Na5SrNbP4 in Cc / ML-r²SCAN / effective mass of holes 2.9 mₑ
Zn4PdRuS3Cl8 in No. 5 / ML-r2SCAN+rVV10 / effective mass of holes 4 mₑ
ReF4 (rhenium(IV) fluoride) in No. 139 / ML-r2SCAN+U+rVV10 / effective mass of holes 3 mₑ
LuMo2F11 in No. 72 / ML-r2SCAN+U / effective mass of holes 11 mₑ
TaO2F (tantalum dioxide fluoride) in No. 15 / ML-r2SCAN+U / effective mass of holes 2.8 mₑ
BaCo4ScO7 in No. 1 / ML-r2SCAN+U / effective mass of holes 6 mₑ
Na3H2Cl in No. 164 / ML-r²SCAN / effective mass of holes 2.4 mₑ
Sr3Ca9Sb2P2N4 in No. 14 / ML-r2SCAN+rVV10 / effective mass of holes 0.8 mₑ
EuV5O14 in No. 149 / ML-r²SCAN / effective mass of holes 10 mₑ
MnHFe2O7 in No. 14 / ML-r2SCAN+U / effective mass of holes 6 mₑ
K2NaCrMoBr9 in No. 164 / ML-r2SCAN+U+rVV10 / effective mass of holes 6 mₑ
KNbH2Cl8 in P21/c / ML-r2SCAN+rVV10 / effective mass of holes 8 mₑ
MgBe6Nb4O18 in No. 143 / ML-r2SCAN+U / effective mass of holes 6 mₑ
CuMnO3 in No. 44 / ML-r2SCAN+U / effective mass of holes 2.9 mₑ
K4TlF5 in I4 / ML-r²SCAN / effective mass of holes 2.1 mₑ
UI2Cl in No. 160 / ML-r2SCAN+rVV10 / effective mass of holes 11 mₑ